Machine-learning estimates, not calculations

| Formula | Symmetry | System | Functional | Remark | Result |
|---|---|---|---|---|---|
| alpha-Al2O3 | R-3c | Al on O's site next to a vacancy of Al | estimated HSE06 | - | E_b (positive if bound) for Al_O⁵⁺ + Va_Al³⁻ → (Al_O-Va_Al)²⁺ 6.82 eV |
| w-AlN | - | S_N-Cl_N pair | ML-predicted HSE06 | - | E_b (positive if bound) for Cl_N⁰ + S_N⁺ → (Cl_N-S_N)⁺ 0.18 eV |
| baddeleyite-type HfO₂ | - | Li_Hf-K_Hf pair | estimated HSE06 | - | E_b (positive if bound) for neutral pair from neutral constituents 2.4 eV |
| β-Ga2O3 | C2/m | In on Ga's site next to Ta on Ga's site | surrogate HSE06 | shallow levels aren't counted | (+/2+) double donor level above the valence band 3.31 eV |